Estimates for ideal, clean interfaces

We ran ML-r2SCAN+rVV10 on ZnSnO<sub>3</sub>(11-20) (R3c) covered by W(110) (Im-3m) (remark: this method failed a lab check: work of separation) and found that its work of separation is 3.39 J/m².
We ran ML-r2SCAN+rVV10 on GeSb<sub>2</sub>Te<sub>4</sub>(0001) (R-3m) covered by Sr<sub>3</sub>V<sub>2</sub>O<sub>8</sub>(0001) (R-3m) and found that its work of separation is 0.31 J/m².
When NaF(100) (Fm-3m) covered by Ni<sub>2</sub>Si(100) (Pnma) is calculated with ML-r2SCAN+rVV10 (remark: this method failed a lab check: work of separation), the work of separation is 0.84 J/m².
When AlNbO<sub>4</sub>(001) (C2/m) covered by LaCuO<sub>2</sub>(01-12) (R-3m) is calculated with ML-r2SCAN+rVV10, the work of separation is 1.32 J/m².
We ran ML-r2SCAN+rVV10 on an Al(111)/LaPO<sub>4</sub>(010) stack (remark: this method failed a lab check: a work of adhesion's change between two substrates) and found that its work of separation is 0.57 J/m².
When BaAu<sub>2</sub>P<sub>4</sub>(001) (Fddd) covered by NiSi<sub>2</sub>(111) (Fm-3m) is calculated with ML-r2SCAN+rVV10 (remark: this method failed a lab check: work of separation), the work of separation is 1.61 J/m².
When Fm-3m LiBr(100) on Pnma La2TiO5(100) is calculated with ML-r2SCAN+rVV10, the work of separation is 0.98 J/m².
When TiSi<sub>2</sub>(001) (Fddd) covered by Pt(100) (Fm-3m) is calculated with ML-r2SCAN+rVV10, the work of separation is 5.15 J/m².
When Ti<sub>3</sub>SiC<sub>2</sub>(10-12) (P6<sub>3</sub>/mmc) covered by TiH<sub>2</sub>(112) (I4/mmm) is calculated with ML-r2SCAN+rVV10, the work of separation is 3.23 J/m².
We ran ML-r2SCAN+rVV10 on NbN(10-10) (P-6m2) covered by Mo<sub>3</sub>Si(110) (Pm-3n) and found that its work of separation is 3.4 J/m².
We ran ML-r2SCAN+rVV10 on CoGe<sub>2</sub>(111) (Cmce) covered by Pd<sub>3</sub>Sn(100) (Pm-3m) and found that its work of separation is 3.5 J/m².
We ran ML-r2SCAN+rVV10 on BAsO<sub>4</sub>(100) (I-4) covered by Ni<sub>3</sub>Ge(100) (Pm-3m) (remark: this method failed a lab check: work of separation) and found that its work of separation is 0.81 J/m².
When BeO(11-20) (P6<sub>3</sub>mc) covered by TiO<sub>2</sub>(100) (P4<sub>2</sub>/mnm) is calculated with ML-r2SCAN+rVV10, the work of separation is 0.66 J/m².
When AlN(11-20) (P6<sub>3</sub>mc) covered by Ta<sub>5</sub>Si<sub>3</sub>(101) (I4/mcm) is calculated with ML-r2SCAN+rVV10 (remark: this method failed a lab check: work of separation), the work of separation is 2.84 J/m².
We ran ML-r2SCAN+rVV10 on ZnGeAs<sub>2</sub>(110) (I-42d) covered by Ag<sub>2</sub>SO<sub>4</sub>(011) (Fddd) and found that its work of separation is 1.06 J/m².
When P63/mmc PdTe(10-10) on Pnma Cr3C2(101) is calculated with ML-r2SCAN+rVV10, the work of separation is 2.17 J/m².